To the reader: each result here is what a machine-learned model estimates the named functional would give, not a calculation or measurement. Some random noise has been added.

Note that the surrogate r²SCAN segregation energy per dopant atom for Sb on the Ge sublattice at the Ge (100) face beneath a layer of Li (remark: an idealized interface) is -1.40 eV.
We consider Br on O's site next to interstitial Ti in anatase TiO2 (I41/amd), for which the surrogate HSE binding energy (positive if they attract) (between neutral defects) is -0.5 eV.
Checked the surrogate HSE pair binding energy (energy released on pairing) for neutral defects for a platinum–calcium defect pair (Pt$_{Ge}$–Ca$_{Ge}$) in diamond-cubic Ge (Fd$\bar{3}$m, cubic) and got 1.4 eV.
For a substitutional Ga atom where ScSi meets Ge (100) (remark: an idealized interface), surrogate r²SCAN gives the interface segregation energy (lowest-energy interface site minus semiconductor bulk site) as about -0.6 eV.
Method: surrogate r²SCAN; property: relaxed work of separation (impurity left on the energetically preferred surface); structure: Ir (001) on Ta2O5 (110) with 13.6 O atoms per square nanometre where the two meet (remark: not checked against measurements); value: 0.2 J m-2.
Property: work of adhesion (energy per area to part the interface into relaxed surfaces, leaving the impurity where the energy is lower); system: the Os (0001)/B-terminated TiB2 (0001) stack with 7.2 atoms of B per square nanometre between the layers (remark: this method has passed no lab check, and failed one on pairs that react); surrogate r²SCAN+rVV10 value: about 3.31 J m-2.
In the surrogate r²SCAN description of N on a host lattice site placed at the CoSi-on-SiGe (100) interface (remark: an idealized interface), the segregation energy (negative when the best interface site is more stable than a site inside the semiconductor) is about -1.2 eV.
What does surrogate r²SCAN give for the best-site segregation energy (interface minus semiconductor interior) of Ti at an interstitial site at an interface site in the Mo3Ga/Si (100) stack (remark: an idealized interface)? about -2.6 eV.
Next is an interstitial Hf atom at the interface of W on Si (111) (remark: an idealized interface), where surrogate r²SCAN puts the energy of segregation (dopant at the optimal interface site minus dopant in the semiconductor) at -2.1 eV.
The surrogate r²SCAN value of the work of separation (relaxed separated slabs minus the joined interface, per unit area, with the impurity on its preferred side) for a layer of Al (111) on a substrate of B-terminated HfB2 (0001) with 8.4 atoms/nm² of S sandwiched between them (remark: not checked against measurements) is 1.1 J m-2.
Our surrogate r²SCAN estimate of the segregation energy per atom (most stable interface position minus a position inside the semiconductor) for the Mg_Si substitutional defect at the junction of Ti3Pd5 (relaxed from COD 1522190) and Si (110) (remark: an idealized interface) is -2.8 eV.
The work of separation (relaxed separated slabs minus the joined interface, per unit area, with the impurity on its preferred side) for a film of In (101) on Nb-terminated Nb2AlC (0001) with 0.38 ML of C at the interface (remark: this method has passed no lab check, and failed one on pairs that react), according to surrogate r²SCAN+rVV10, is 2.38 J m-2.
When the Mn interstitial at the AuAl2/Si (100) interface (remark: an idealized interface) is treated with surrogate r²SCAN, the segregation energy is about -1.9 eV.
